Estimated by a model fitted to DFT

| formula | functional | remark | work of separation [J m⁻²] |
|---|---|---|---|
| Ta4N5 (100) [I4/m] on a Ni3B (010) [Pnma] substrate | surrogate r2SCAN+rVV10 | - | 3.47 |
| I4/mcm Co2B(101) on C2 BaTi2O5(10-1) | surrogate r2SCAN+rVV10 | this method failed a lab check: work of separation | 1.36 |